Surrogate-model predictions

Within ML-predicted r²SCAN+rVV10, rhombohedral NaTmS2 (10-14) on an orthorhombic SrHfO3 (010) substrate is found to have a work of separation of 1.6 J/m².
fcc Cu (110) on a cubic Laves phase PrMg2 (110) substrate was studied in ML-predicted r²SCAN+rVV10, where its work of separation equals 2.7 J/m².